Neural-network predictions for real and hypothetical materials (not simulated directly).

Calculations on glassy silicon potassium boron oxide (Si$_{0.54}$K$_{0.37}$B$_{0.09}$O$_{1.4}$) with ML-r²SCAN+rVV10 (remark: a learned potential made the glass) yield a density ρ of 2.25 g cm⁻³.
With ML-r²SCAN+rVV10, we obtain for glassy N-Ge (11 at.% Ge, balance N) (remark: a learned potential made the glass) a density ρ of 3.33 g cm⁻³.
With ML-r²SCAN+rVV10, we obtain for glassy B-Pb-O (cation ratio B:Pb = 82:18) (remark: a learned potential made the glass) a density ρ of 3.72 g cm⁻³.
With ML-r²SCAN+rVV10, we obtain for glassy silicon yttrium oxide (Si$_{0.51}$Y$_{0.49}$O$_{1.755}$) (remark: a learned potential made the glass) a density ρ of 3.89 g cm⁻³.